Ag2SnO2S in C2221 by ML-r2SCAN+rVV10 and r2SCAN -> largest clamped film e31f 0.253 C/m²
rhombohedral GeAs2Se6 in R3, rhombohedral by ML-r2SCAN+rVV10 and r2SCAN -> largest clamped film e31f 0.229 C/m²
hexagonal BaP in P-62m, hexagonal by ML-r2SCAN+rVV10 and r2SCAN -> largest clamped film e31f 0.137 C/m²
cubic CaSrMgWO6 in F-43m, cubic by ML-r²SCAN -> largest clamped film e31f 0.68 C/m²
Si2TeS3 in Cc by ML-r²SCAN -> largest clamped film e31f 0.120 C/m²
orthorhombic RbSb in P212121, orthorhombic by ML-r2SCAN+rVV10 and r2SCAN -> largest clamped film e31f 0.139 C/m²
trigonal Li3Nb3O6(BO3)2 in P31m, trigonal by ML-r²SCAN -> largest clamped film e31f 2.60 C/m²
tetragonal AgCuBeGeS4 in I-4, tetragonal by ML-r²SCAN -> largest clamped film e31f 0.179 C/m²
TiGaFeSF7 in Pca21 by ML-r2SCAN+U and HSE06 -> largest clamped film e31f 0.145 C/m²
hexagonal AgSCN in P63mc, hexagonal by ML-r²SCAN -> largest clamped film e31f 0.113 C/m²
monoclinic B15GdO24 in C2, monoclinic by ML-r2SCAN and HSE06 -> largest clamped film e31f 0.202 C/m²
trigonal ordered Mg0.5Cd0.5S in P3m1, trigonal by ML-r²SCAN -> largest clamped film e31f 0.47 C/m²
hexagonal Na3Ca3GaSb4 in P63mc, hexagonal by ML-r2SCAN+rVV10 and r2SCAN -> largest clamped film e31f 0.48 C/m²
tetragonal Sr4ZnO5 in I4, tetragonal by ML-r²SCAN -> largest clamped film e31f 0.86 C/m²
cubic CuFeY4S8 in F-43m, cubic by ML-r2SCAN+U and HSE06 -> largest clamped film e31f 0.074 C/m²
Ba5ZrTi4O15 in Cmm2 by ML-r²SCAN -> largest clamped film e31f 3.45 C/m²
hexagonal NaMg(CO3)F in P-62m, hexagonal by ML-r²SCAN -> largest clamped film e31f 0.41 C/m²
tetragonal RaGa2As2O7 in I-4c2, tetragonal by ML-r²SCAN -> largest clamped film e31f 0.304 C/m²
Nd(ClO3)(OH)2 in P21 by ML-r2SCAN+rVV10 and HSE06 -> largest clamped film e31f 0.315 C/m²
tetragonal Ga4SnSb2Se in I-42m, tetragonal by ML-r2SCAN+rVV10 and r2SCAN -> largest clamped film e31f 0.349 C/m²
rhombohedral BaHgTe2 in R3m, rhombohedral by ML-r²SCAN -> largest clamped film e31f 0.39 C/m²
Mg4Se3Te in Pmn21 by ML-r2SCAN+rVV10 and r2SCAN -> largest clamped film e31f 0.37 C/m²
tetragonal ordered Cd0.8Mg0.2O in I4, tetragonal by ML-r²SCAN -> largest clamped film e31f 1.09 C/m²
tetragonal HoAgTe2 in P-421m, tetragonal by ML-r2SCAN+rVV10 and r2SCAN -> largest clamped film e31f 0.44 C/m²
PuZrO4 in I41md by ML-r²SCAN -> largest clamped film e31f 0.146 C/m²
KIO2 in I-42d by ML-r2SCAN+U and HSE06 -> largest clamped film e31f 0.62 C/m²
monoclinic Ge2BeSiTeSe3 in Cm, monoclinic by ML-r²SCAN -> largest clamped film e31f 0.315 C/m²
AgScSeS in R3m by ML-r2SCAN+rVV10 and r2SCAN -> largest clamped film e31f 0.67 C/m²
orthorhombic Li3NbSe2S2 in Cmm2, orthorhombic by ML-r2SCAN+rVV10 and r2SCAN -> largest clamped film e31f 0.119 C/m²
triclinic Sr4Ti11O26 in P1, triclinic by ML-r²SCAN -> largest clamped film e31f 1.01 C/m²
hexagonal K6ZnTe4 in P63mc, hexagonal by ML-r2SCAN+rVV10 and HSE06 -> largest clamped film e31f 0.45 C/m²
tetragonal LiGaS2 in I-42d, tetragonal by ML-r2SCAN+rVV10 and r2SCAN -> largest clamped film e31f 0.211 C/m²